Surrogate-model predictions for possibly hypothetical materials (not first-principles results)

With ML-DFT (r2SCAN), we obtain for Zr(C2O4)(OH)2 (C2/c) an estimated band gap of 3.85 eV.

Calculations on the (051) face of Ba2RhAs (Amm2) with ML-r2SCAN+rVV10 yield a γ_surf of 0.62 J m-2.

With ML-DFT (r2SCAN), we obtain for Ca4MgS5 (I4/m) a ΔHf of -2.28 eV atom⁻¹.

With ML-r2SCAN+rVV10, we obtain for HfSe2 monolayer contacted by Cu3Au(111) an unrelaxed interfacial cleavage energy of 0.75 J m-2.